ML-DFT-r2SCAN predicts that Ti6Rh5Pd [Immm] has a plasma energy ħω_p of 4.10 eV.

ML-DFT-r2SCAN predicts that AlCo14Fe [Amm2, No. 38] has a plasma energy ħω_p of 5.27 eV.

ML-DFT-r2SCAN predicts that AlBa [Pm-3m, No. 221] has a plasma energy ħω_p of 4.05 eV.

ML-DFT-r2SCAN predicts that V12MnTa3 [Pmmm] has a plasma energy ħω_p of 3.65 eV.

ML-r2SCAN, from the Fermi surface predicts that Zr2PS [R3m, No. 160] has a mean plasma energy ħω_p of 4.55 eV.

ML-DFT-r2SCAN gives Au3GaAg4Y2 [R-3m, No. 166] a plasma energy ħω_p of 4.72 eV.

ML-DFT-r2SCAN predicts that VCoPdMn [I-4m2] has a plasma energy ħω_p of 3.85 eV.

ML-DFT-r2SCAN gives Sc2Al10Co2Mo5 [P4/mmm] a plasma energy ħω_p of 2.88 eV.